Calculated results with some random noise added

approximate HSE06 predicts that the nearest-neighbour configuration of a single Sn atom replacing Ge and the Ga-on-Si substitution in SiGe, ordered as zinc blende (the real alloy is random) (remark: Sn_Ge(0) can rearrange into a lower defect) has a binding energy (positive if they attract) (Ga_Si(-1) + Sn_Ge(0) → Ga_Si–Sn_Ge(-1)) of 0.05 eV.
approximate HSE06 gives a nearest-neighbor pair of Si in place of one In atom and Mg on the In site in zinc-blende InP [F-43m] a binding energy for Mg_In(-1) + Si_In(+1) → Mg_In–Si_In(0) of 0.47 eV.
approximate r2SCAN gives interstitial Si atoms [+2] in zinc-blende GaP a migration barrier (in all three dimensions) of 1.18 eV.
approximate HSE06 gives F replacing a N atom paired with Mn replacing a Ga atom in wurtzite GaN an equilibrium binding energy at mid-gap of 1.69 eV.
approximate HSE06 predicts that interstitial Mn atoms in the +2 charge state in BN (zinc-blende, unpaired electrons: 1) (remark: If the spin changes on the way, to 3 unpaired electrons, the barrier in r2SCAN could be as low as 2.72 eV; If the spin changes on the way, to 3 unpaired electrons, the barrier in HSE06 could be as low as 2.59 eV) has a diffusion barrier (in all three dimensions) of 2.35 eV.
approximate HSE06 gives a substitutional vanadium impurity at the Si site complexed with a substitutional B impurity at the C site in 4H-silicon carbide a pair binding energy for neutral defects (energy released on pairing) of 0.95 eV.
approximate HSE06 gives a complex of a F_O substitution and silicon replacing a zirconium atom in monoclinic ZrO2 a binding energy for F_O(+1) + Si_Zr(0) → F_O–Si_Zr(+1) of -0.06 eV.
approximate HSE06 predicts that a complex of C on the N sublattice and one Ge atom in place of a host Si atom at nearest-neighbour separation in β-Si3N4 has a neutral complex dissociation energy of 0.12 eV.
approximate HSE06 gives a vacant Te site in the first coordination shell of the Te vacancy in zinc-blende CdTe a +4/+2 level below the conduction band minimum of 1.05 eV.
approximate r2SCAN predicts that interstitial Si in the 0 charge state in LaAlO3 [R-3c] (rhombohedral) (remark: r2SCAN's barrier changed by -0.34 eV from the smaller supercell to the larger, so it may not be converged in the cell's size) has a migration barrier (in all three dimensions) of 1.63 eV.
approximate HSE06 predicts that a nearest-neighbor pair of O substituting for N and a Mg atom occupying an Al site in wurtzite AlN (remark: at or just beyond a band edge in HSE06) has a charge transition level (0/-2) below the conduction band minimum of -0.11 eV.
approximate HSE06 gives substitutional Ge on the Si sublattice paired with Hf substituting for Si in α-quartz SiO2 a pair binding energy at total charge -1 of 0.73 eV.